Approximate values: calculated results with some random noise added.

The approximate r2SCAN+rVV10 with HSE06 band edges functional places the valence band step from NaMgF3 to MgTiO3 for R-3 MgTiO3(01-12) on Pnma NaMgF3(010) at 2.63 eV.
Note on the AlGaN2(000-1)–AuCu3 interface (remark: this method failed its lab check): n-type Schottky barrier with approximate r2SCAN with HSE06 band edges is 3.12 eV.
For the tetragonal Si3Ge(112) [diamond structure (110)]/orthorhombic InS(100) heterointerface, the approximate r2SCAN+rVV10 with HSE06 band edges conduction band step from InS to Si3Ge is about 0.86 eV.
The approximate r2SCAN value of the transfer energy from bulk Si to bulk Ge for interstitial F at the Ge/Si(110) interface (1.59×10¹⁴ cm⁻²) is about -0.1 eV.
Property: (-/2-) CTL above the VBM; system: a complex of Ca at the Y position and Zr at the Y position in bixbyite Y2O3; approximate PBE0 value: 6.13 eV.
For the p-type Schottky barrier for crystalline Zr3WN4/a-ZrO2, interfacial oxygen 7 nm⁻² (remark: a learned potential made the glass; doubtful), the approximate r2SCAN with HSE06 band edges value is about 3.27 eV.
The table lists the approximate r2SCAN GB segregation energy at the energetically preferred site for Ge in the Ru matrix (T = 800 K) as about -0.8 eV.
